{"formula": "Hg2CdSe2S", "sg": "Cmc21", "case": "(100) surface", "xc": "ML-r2SCAN meta-GGA", "IP [eV]": 5.71}
{"formula": "WSeS", "sg": "P321", "case": "(10-10) face", "xc": "ML-r2SCAN meta-GGA", "IP [eV]": 5.15}
{"formula": "Li₂SrH₄", "sg": "Pbam", "case": "(010) face", "xc": "ML-r²SCAN+rVV10", "IP [eV]": 5.23}
{"formula": "ordered RbIn₀.₅Al₀.₅F₃", "sg": "Fm-3m", "case": "(111) face", "xc": "ML-r²SCAN+rVV10", "IP [eV]": 5.06}
{"formula": "BaCu2O3", "sg": "P63mc", "case": "(10-10) surface", "xc": "ML-r2SCAN meta-GGA", "IP [eV]": 3.09}
{"formula": "LuO(NO3)", "sg": "Aem2", "case": "(100) surface", "xc": "ML-r²SCAN+rVV10", "IP [eV]": 8.09}
{"formula": "HfIn₂GeTeSe₅", "sg": "P-1", "case": "(011) face", "xc": "ML-r²SCAN+rVV10", "IP [eV]": 5.41}
{"formula": "Li₅SnP₃", "sg": "C2/c", "case": "(10-1) face", "xc": "ML-r²SCAN+rVV10", "IP [eV]": 4.04}
{"formula": "LiGaTe2", "sg": "I-42d", "case": "(110) surface", "xc": "ML-r²SCAN+rVV10", "IP [eV]": 5.75}
{"formula": "In₄Sb₂O₉", "sg": "Pbam", "case": "(100) face", "xc": "ML-r2SCAN meta-GGA", "IP [eV]": 5.64}
{"formula": "KCaBiF6", "sg": "Cmcm", "case": "(100) surface", "xc": "ML-r²SCAN+U", "IP [eV]": 7.28}
{"formula": "NaBiWMoO₈", "sg": "I-4", "case": "(114) face", "xc": "ML-r2SCAN meta-GGA", "IP [eV]": 7.54}
{"formula": "ZnIn₂TeS₃", "sg": "P2/m", "case": "(201) face", "xc": "ML-r²SCAN+rVV10", "IP [eV]": 5.99}
{"formula": "Li₂AgBi₂AlTe₆", "sg": "P2₁2₁2₁", "case": "(110) face", "xc": "ML-r2SCAN meta-GGA", "IP [eV]": 5.31}
{"formula": "Ba₄AsCl₅", "sg": "C2/m", "case": "(001) face", "xc": "ML-r2SCAN meta-GGA", "IP [eV]": 4.11}
{"formula": "NaCa2AlTe4", "sg": "Pmn21", "case": "(010) surface", "xc": "ML-r2SCAN meta-GGA", "IP [eV]": 5.28}
{"formula": "Ba₉SnO₁₀", "sg": "P2₁", "case": "(10-1) face", "xc": "ML-r2SCAN meta-GGA", "IP [eV]": 2.55}
{"formula": "ordered Na₀.₇₅Li₀.₂₅H", "sg": "Cmmm", "case": "(110) face", "xc": "ML-r2SCAN meta-GGA", "IP [eV]": 4.55}
{"formula": "K₃Yb(PO₄)₂", "sg": "C2/m", "case": "(10-1) face", "xc": "ML-r²SCAN+rVV10", "IP [eV]": 5.08}
{"formula": "Fe₄TeW₃O₁₇", "sg": "P-1", "case": "(001) face", "xc": "ML-r²SCAN+U+rVV10", "IP [eV]": 7.27}
{"formula": "KP₄O₁₀F", "sg": "Cm", "case": "(001) face", "xc": "ML-r2SCAN meta-GGA", "IP [eV]": 7.74}
{"formula": "CdHAsMoO₆", "sg": "P2₁", "case": "(100) face", "xc": "ML-r²SCAN+rVV10", "IP [eV]": 7.39}
{"formula": "tetragonal As₂O₅", "case": "(100) face", "xc": "ML-r2SCAN meta-GGA", "IP [eV]": 9.26}
{"formula": "Cs₂ZnH₄", "sg": "P2₁/m", "case": "(101) face", "xc": "ML-r2SCAN meta-GGA", "IP [eV]": 4.17}
{"formula": "Ca4CoHg4O10", "sg": "Cm", "case": "(40-1) surface", "xc": "ML-r2SCAN meta-GGA", "IP [eV]": 4.78}
{"formula": "KGaO₂", "sg": "Pna2₁", "case": "(100) face", "xc": "ML-r2SCAN meta-GGA", "IP [eV]": 4.35}
{"formula": "K₆CdF₈", "sg": "Fm-3m", "case": "(211) face", "xc": "ML-r2SCAN meta-GGA", "IP [eV]": 5.43}
{"formula": "GaP", "sg": "Pnma", "case": "(100) face", "xc": "ML-r²SCAN+rVV10", "IP [eV]": 5.34}
{"formula": "Sc₂SnS₅", "sg": "Pbam", "case": "(100) face", "xc": "ML-r2SCAN meta-GGA", "IP [eV]": 6.52}
{"formula": "CsNa₂VS₄", "sg": "I-42m", "case": "(100) face", "xc": "ML-r2SCAN meta-GGA", "IP [eV]": 5.85}
{"formula": "K₃La₃PuO₈", "sg": "P6₃mc", "case": "(10-10) face", "xc": "ML-r²SCAN+rVV10", "IP [eV]": 2.76}
{"formula": "K3NaTe2", "sg": "Ibam", "case": "(010) surface", "xc": "ML-r2SCAN meta-GGA", "IP [eV]": 3.70}